Machine-learning estimates for known or invented materials.

Calculations on Ru2GaP (P21) with ML-r2SCAN meta-GGA yield a formation enthalpy of -0.49 eV atom⁻¹.

Calculations on Be1 Ga2 Se4 (I-4) with ML-r²SCAN+rVV10 yield an electron effective mass of 0.28 m₀.

With ML-r2SCAN meta-GGA, we obtain for Au2 Zn5 (P63/mmc) a formation enthalpy of -0.13 eV atom⁻¹.

With ML-HSE06 hybrid DFT, we obtain for amorphous Ge28As33Te31Se8 (at.%) (remark: a learned potential made the glass) an estimated band gap excluding tail states of 1.43 eV.

Calculations on UOTe (uranium oxide telluride) (P4/nmm) with ML-r2SCAN meta-GGA yield an unscreened plasma frequency of 0.84 eV.

Calculations on Fm-3m SrSe(100) on R-3m RbDyO2(10-11) with ML-r²SCAN+rVV10 (remark: this method failed a lab check) yield a separation work of 0.44 J m⁻².

With ML-r2SCAN meta-GGA, we obtain for Co4 Ge2 Mn2 Sr1 (P4/mmm) a shear modulus of elasticity of 56 GPa.

With ML-r²SCAN with HSE06 band edges, we obtain for ZnO(0001) contacted by Pd2Si (remark: this method failed a lab check) an E_c − E_F at the interface of -0.43 eV.

Calculations on Sr vacancy migration in As6 N8 O6 Sr3 (P-3) (ion charge: 2, path: the easiest) with ML-r²SCAN on a learned potential's paths yield a migration energy ΔE_m of 1.96 eV.

Calculations on the (111) surface of Sr4Al14Co2Si3 (P-43m) with ML-r2SCAN meta-GGA yield a WF of 3.55 eV.

With ML-r2SCAN meta-GGA, we obtain for Ir1 Ni3(21-30) surface (P63/mmc) a surface formation energy of 2.36 J m⁻².

Calculations on amorphous Ge13Te51S36 (at.%) with ML-r²SCAN with HSE06's shift (remark: a learned potential made the glass; this method failed a lab check) yield an estimated Tauc bandgap E_g of 0.81 eV.